Machine-learning estimates for known or invented materials (not first-principles results):

At the ML-r2SCAN+rVV10 level, glassy In0.52Sn0.36Ta0.12O1.8 (remark: a learned potential made the glass) shows a modulus of elasticity in tension of 114 GPa.
According to ML-r2SCAN+rVV10, glassy Si0.58B0.35K0.07O1.72 (remark: a learned potential made the glass) has a modulus of elasticity in tension of 41.4 GPa.
At the ML-r2SCAN+rVV10 level, glassy Hf19.4Ta6Nb3.5Si2.9O68.3 (remark: a learned potential made the glass) shows a modulus of elasticity in tension of 119 GPa.
At the ML-r2SCAN+rVV10 level, amorphous Ti81Ag19 oxide (remark: a learned potential made the glass) shows a modulus of elasticity in tension of 110 GPa.
According to ML-r2SCAN+rVV10, glassy Ge0.48Te0.37Se0.15 (remark: a learned potential made the glass) has a modulus of elasticity in tension of 28.5 GPa.
According to ML-r2SCAN, melt-quenched amorphous W0.86Y0.14 (remark: a learned potential made the glass; the modulus is about 15% above a fully relaxed glass's) has a modulus of elasticity in tension of 150 GPa.
According to ML-r2SCAN+rVV10, amorphous Ge73Si18Co9 oxide (remark: a learned potential made the glass) has a modulus of elasticity in tension of 47.9 GPa.
According to ML-r2SCAN+rVV10, amorphous Si0.606C0.394:H (29 at.% H, ρ = 2.109 g/cm³) (remark: a learned potential made the glass) has a modulus of elasticity in tension of 111 GPa.
At the ML-r2SCAN level, melt-quenched amorphous Fe0.69Co0.14B0.13Zr0.04 (remark: a learned potential made the glass; the modulus is about 15% above a fully relaxed glass's) shows a modulus of elasticity in tension of 156 GPa.
At the ML-r2SCAN level, glassy Fe0.47N0.31B0.22 (remark: a learned potential made the glass; the modulus is about 15% above a fully relaxed glass's) shows a modulus of elasticity in tension of 169 GPa.
At the ML-r2SCAN+rVV10 level, glassy BLaOx (B:La = 93:7) (remark: a learned potential made the glass) shows a modulus of elasticity in tension of 40.9 GPa.
According to ML-r2SCAN+rVV10, amorphous Fe oxynitride with 59% N (remark: a learned potential made the glass) has a modulus of elasticity in tension of 120 GPa.
According to ML-r2SCAN+rVV10, amorphous Al81Co19 oxide (remark: a learned potential made the glass) has a modulus of elasticity in tension of 156 GPa.
According to ML-r2SCAN+rVV10, glassy Te0.48Si0.37Na0.15O1.78 (remark: a learned potential made the glass) has a modulus of elasticity in tension of 48.1 GPa.
At the ML-r2SCAN+rVV10 level, glassy Se0.53Ge0.37Ga0.1 (remark: a learned potential made the glass) shows a modulus of elasticity in tension of 30.5 GPa.
According to ML-r2SCAN+rVV10, glassy Si0.51Ge0.49Ox (remark: a learned potential made the glass) has a modulus of elasticity in tension of 55 GPa.
At the ML-r2SCAN+rVV10 level, glassy Sn0.65In0.26Ta0.09O1.92 (remark: a learned potential made the glass) shows a modulus of elasticity in tension of 121 GPa.
At the ML-r2SCAN+rVV10 level, glassy C0.95Zr0.04N0.01 (3.338 g/cm3) (remark: a learned potential made the glass) shows a modulus of elasticity in tension of 702 GPa.
According to ML-r2SCAN+rVV10, glassy Hf0.53Si0.32O0.09H0.06 (2.655 g/cm3) (remark: a learned potential made the glass) has a modulus of elasticity in tension of 168 GPa.
At the ML-r2SCAN+rVV10 level, glassy Zr0.49In0.31S0.2 (remark: a learned potential made the glass) shows a modulus of elasticity in tension of 82 GPa.
According to ML-r2SCAN+rVV10, glassy B19Hf12Si5.5O63.5 (remark: a learned potential made the glass) has a modulus of elasticity in tension of 69 GPa.
At the ML-r2SCAN+rVV10 level, amorphous Zr57Ta23Si20 oxide (remark: a learned potential made the glass) shows a modulus of elasticity in tension of 108 GPa.
At the ML-r2SCAN+rVV10 level, glassy AlYOx (Al:Y = 81:19) (remark: a learned potential made the glass) shows a modulus of elasticity in tension of 140 GPa.
At the ML-r2SCAN level, amorphous Fe74P26 (remark: a learned potential made the glass; the modulus is about 15% above a fully relaxed glass's) shows a modulus of elasticity in tension of 152 GPa.